Learned estimates of DFT results (not calculations)

At the ML-r2SCAN with HSE06 band edges level, the 4H-SiC(0001)–NiGe interface (remark: this method failed a lab check) shows a ΦBn of 1.45 eV. According to ML-r2SCAN+U, B2O3 in Cmcm (remark: without LO-TO splitting) has a maximum zone-center phonon frequency (no LO-TO splitting) of 1574 cm^-1. At the ML-r2SCAN level, Cu6ZrHf2 in P6/mmm shows a modulus of rigidity of 52 GPa. According to ML-HSE06, SnAl2NiN4 in I-42m has an E_form of -0.57 eV per atom. According to ML-r2SCAN, Sn4ZnCu3La2 in P-4m2 has an intraband plasma frequency of 3.80 eV. At the ML-r2SCAN+rVV10 level, tetragonal ZrO2(100) deposited on Si2CN4(100) (remark: this method failed a lab check) shows a work of interfacial separation of 1.87 J/m^2. According to ML-r2SCAN, one molybdenum and one tantalum atom with their lattice sites swapped in Mo6Mn12Ta3Hf in P-3m1 (charge: 0) has a swap energy ΔE_swap for two nearby atoms of -0.10 eV. At the ML-r2SCAN level, AlAu4Ag3 in P4/mmm shows a modulus of rigidity of 25.0 GPa. At the ML-r2SCAN+rVV10 with HSE06 band edges level, an As(0001) contact to single-layer Sb2Te3 (remark: this method failed a lab check) shows a ΦBn of -0.11 eV. According to ML-r2SCAN+rVV10, LaRb2Cl5 in Pnma (remark: without LO-TO splitting) has a maximum zone-center phonon frequency (no LO-TO splitting) of 245 cm^-1. According to ML-r2SCAN+rVV10 with HSE06 band edges, CdO(100) grown on K2SO4(001) has a VBM of CdO relative to K2SO4 of 2.04 eV. According to ML-r2SCAN, Cu3Sc7Mg2Y9 in C2/m has an estimated energy band gap of 0.00 eV. According to ML-HSE06, the HfNa2TeO6 (10-10) surface in P-31c (from the bulk band edges) has an IP of 6.86 eV. At the ML-r2SCAN with HSE06 band edges level, C substituting for N in Be4Mg3ON4 in R-3m (Δμ at the growth limit of lowest defect ΔHf) (remark: further charges may be stable) shows an E_form (EF at midgap) of 0.72 eV. At the ML-RPBE level, the Y4Sb2O (100) surface in I4/mmm shows a RPBE ΔE_ads(*H) of -0.90 eV. According to ML-r2SCAN, a neutral Cu vacancy in CuAg3Y4 in Pmm2 (in the copper-rich limit) has a defect formation enthalpy ΔHf of 0.89 eV. According to ML-r2SCAN with HSE06 band edges, O substituting for As in SiGe4Sb2As2S in C2/m (Δμ at the growth limit of lowest defect ΔHf) (remark: further charges may be stable) has an E_form (EF at midgap) of 2.69 eV. At the ML-r2SCAN level, AuCu6Ru in P4/mmm shows an E_form of 0.09 eV per atom. According to ML-DD-RSH-CAM, N substituting for O in CeRaO3 in Imma (remark: further charges may be stable) has an ε(0/-) − Ev of 2.65 eV. At the ML model of a learned potential level, amorphous Sb oxynitride with 14% N shows a ρ of 4.95 g/cc. According to ML-r2SCAN and r2SCAN+rVV10, ordered Sn0.5Si0.5Se2 in P-42c has an ε(0) of 9.8. At the ML-r2SCAN level, GaRh5Ag2B2 in P-62m (remark: without LO-TO splitting) shows a maximum zone-center phonon frequency (no LO-TO splitting) of 523 cm^-1. At the ML-r2SCAN+rVV10 level, Fm-3m TaN(100) on P63/m PrBr3(10-10) (remark: this method failed a lab check) shows a work of interfacial separation of 0.49 J/m^2. According to ML-r2SCAN, quasi-harmonic to first order, Cu7Rh4Al5 in P21/m has a mean linear thermal expansion coefficient at 300 K from r2SCAN of 11.9 ×10⁻⁶ K⁻¹. At the ML-r2SCAN+rVV10 level, TmAu(110) deposited on Zn2PN3(100) (remark: this method failed a lab check) shows a work of interfacial separation of 2.11 J/m^2. According to ML-r2SCAN, the In2Cr3O10 (101) surface in P2/m (from the bulk band edges) has an IP of 6.67 eV. According to an ML model of the study of adsorption in HSE06+D4 (starting from r2SCAN's structures), the (110) surface of Ni4Zn3Mo in P4/mmm has an E_ads(H) from HSE06+D4 of -1.02 eV. At the ML-r2SCAN level, the W4Cu3NaK4Se16 (121) surface in I-4 shows a surface energy per unit area of 0.15 J/m^2. At the ML-r2SCAN+rVV10 level, amorphous Hf72Y19Zr9 oxide (remark: a learned potential made the glass) shows a ρ of 8.37 g/cc. According to ML-r2SCAN+U, Cr2CeCs2O6 in R-3m has a hole effective mass of 6.6 m_e. At the ML-r2SCAN level, a-Al2O3 with a crystalline NiC overlayer (remark: a learned potential made the glass) shows a work of separation with slabs frozen at the interface geometry of 1.24 J/m^2. According to ML-HSE06+SOC, the In0.5Al0.3125Ga0.1875P/GaAs1−xPx (x = 0.625) heterojunction, strained to GaP (001) (remark: this method failed a lab check) has a VBM of In0.5Al0.3125Ga0.1875P relative to GaAs0.375P0.625 of -0.29 eV.